rhombohedral CaIn2O7P2 (R32) by ML-r2SCAN meta-GGA -> effective mass of electrons 0.91 mₑ
trigonal FeHoO6Te (P-31c) by ML-r2SCAN+U -> effective hole mass 8.6 mₑ
orthorhombic Hf2IrPd (Cmcm) by ML-r2SCAN meta-GGA -> plasma energy 3.70 eV
a-HfO2/largely disordered RuPt interface, interfacial oxygen 7 nm⁻² by ML-r2SCAN meta-GGA (remark: a learned potential made the glass) -> W_sep (unrelaxed) 1.96 J m⁻²
Ca36AlGa2Pd18 (Im-3), (100) surface by ML-r2SCAN meta-GGA -> electron work function 2.91 eV
orthorhombic CuHfRbSe3 (Cmcm), N-on-Se substitution, in the growth limit that most favours this defect by ML-r2SCAN with HSE06 band edges (remark: further charges may be stable) -> defect formation enthalpy with the Fermi energy at midgap 1.26 eV
Sr2YNbO6 (Pc), Y on Sr's site by ML-r2SCAN with HSE06 band edges (remark: further charges may be stable) -> (+/0) level relative to the valence band maximum 4.28 eV
glassy Sc0.79Si0.21OxNy (N/(N+O) = 0.2) by an ML model of a learned potential -> density (d) 3.66 g/cm³
LiCu3MgSi2S7 (Cc), (010) surface by ML-r2SCAN meta-GGA -> valence band maximum below the vacuum level 4.94 eV
(100) orthorhombic GeP4S surface (Pbam) by ML-r2SCAN meta-GGA -> valence band maximum below the vacuum level 5.57 eV
Zr11Sc3CoSnSb6 (P-3m1) by ML-r2SCAN meta-GGA -> bulk modulus 106 GPa
Tl2Sn3S6 (C2/m), (101) surface by ML-r2SCAN+rVV10 -> electron work function 4.69 eV